Approximate values from a learned model for known or invented materials

tetragonal NiSi3P4(102) covered by tetragonal Sn(100), fit 2 | ML-r²SCAN+rVV10 (remark: this method failed a lab check) | separation work: 1.05 J/m^2
Sr2In2O5 (space group C2/m, monoclinic) | ML-r2SCAN | electron band mass: 0.32 m_0
ZnGa2TiO6 (space group P1) | ML-r2SCAN | formation energy per atom: -2.34 eV/atom
Ag(111)/lithium niobate-structured LiNbO3(11−20) | ML-r²SCAN+rVV10 with HSE06 band edges | Schottky barrier Φ_n: 0.77 eV
TiHf2ZrN4 (space group P63/mmc), (10-12) surface | ML-r2SCAN | WF: 3.37 eV
Cs2Sc4Ti2Sn8Hg3Se22 (space group P-1, triclinic), (10-1) surface | ML-r²SCAN+rVV10 | surface energy: 0.32 J/m^2
K2Au3Te3 (space group Pm, monoclinic), (001) surface | ML-r2SCAN | WF: 3.44 eV
Ga4GeTe4 (space group I-4), (112) surface | ML-r²SCAN+rVV10 | surface energy: 0.60 J/m^2
Zn2Si2SbAs3 (space group C2, monoclinic), Nb(Si) | an ML model of the study of a defect (r²SCAN, against HSE06's band edges) (remark: further charges may be stable) | defect formation energy at mid-gap under the most favorable growth conditions: 2.50 eV
BeTiN2 (space group Cmmm, orthorhombic) | ML-r2SCAN | predicted E_gap: 0.44 eV
DyYTa2O8 (space group C2/c) | ML-PBEsol (remark: 4f levels left out) | predicted E_gap: 4.18 eV
Sr2P2O7 (space group C2/m) | ML-r2SCAN | static ε_r: 6.8
Zn2FeNi2Ge3 (space group P-4m2) | ML-r2SCAN | electron-phonon resistivity at 300 K: 33.2 micro-ohm cm
Ca5Si3 contact on AlN(000-1) | ML-r²SCAN with HSE06 band edges (remark: this method failed a lab check) | Schottky barrier Φ_n: 2.92 eV
amorphous In57Ta19Ge16Hf8 oxide | ML-r2SCAN (remark: a learned potential made the glass) | low-frequency dielectric constant: 15.9
Sr2Al6Cu3Sn6Pd12Pt (space group P3m1) | ML-r2SCAN | elastic shear modulus: 37.7 GPa